{"formula": "monoclinic HfCu2Te3", "sg": "C2/m, #12", "xc": "ML-r2SCAN", "largest phonon band gap [cm-1]": 6}
{"formula": "rhombohedral Ba2ZnB2O6", "sg": "R-3m, #166", "case": "at 300 K", "xc": "ML-r2SCAN", "median mean free path of heat-carrying phonons [nm]": 5.8}